Approximate values from a learned model (not calculations)

## amorphous Si42Al39Ru19 oxide
an ML model of a learned potential results
specific mass: 2.8 g/cm³

## non-crystalline 25.8Sc2O3–25.8Y2O3–48.5SiO2 (mol%)
an ML model of a learned potential results
specific mass: 3.9 g/cm³

## non-crystalline 63SiO2–37TiO2 (mol%)
an ML model of a learned potential results
specific mass: 2.7 g/cm³

## non-crystalline 34Al2O3–29.8SiO2–28.4MgO–7.8Ta2O5 (mol%)
an ML model of a learned potential results
specific mass: 3.5 g/cm³

## amorphous Si69La31 oxynitride with 37% N
an ML model of a learned potential results
specific mass: 4.1 g/cm³

## amorphous Si22Sb8Se44Te26
an ML model of a learned potential results
specific mass: 4.0 g/cm³

## non-crystalline Ge28As4Sb26Te42
an ML model of a learned potential results
specific mass: 5.7 g/cm³

## non-crystalline 88.3SiO2–10.1La2O3–1.7Al2O3 (mol%)
an ML model of a learned potential results
specific mass: 3.0 g/cm³

## non-crystalline 29.1Al2O3–50.7SiO2–20.1La2O3 (mol%)
an ML model of a learned potential results
specific mass: 3.8 g/cm³

## non-crystalline Sb19Te81
an ML model of a learned potential results
specific mass: 6.1 g/cm³

## non-crystalline Mg0.5Si0.5O1.39N0.073
an ML model of a learned potential results
specific mass: 2.7 g/cm³

## non-crystalline Si0.82Mg0.18O1.235N0.39
an ML model of a learned potential results
specific mass: 2.6 g/cm³

## amorphous As15Ge18Si13Te54
an ML model of a learned potential results
specific mass: 4.9 g/cm³

## amorphous La48Si40Ta12 oxynitride with 20% N
an ML model of a learned potential results
specific mass: 5.4 g/cm³

## non-crystalline 65.8SiO2–24.8Al2O3–9.4Y2O3 (mol%)
an ML model of a learned potential results
specific mass: 2.8 g/cm³

## amorphous yttrium silicon oxynitride (Si/(Y+Si) = 0.47, N/(N+O) = 0.27)
an ML model of a learned potential results
specific mass: 4.2 g/cm³